Pm3̄m SrHg(110)/Ia3̄ In₂O₃(100) stack
functional: ML-r2SCAN+rVV10 with HSE06 band edges
remark: this method failed a lab check
electron barrier height: -0.53 eV

cubic YBa₃O₄ [Pm3̄n]
functional: ML-r2SCAN+U
estimated band gap: 0.00 eV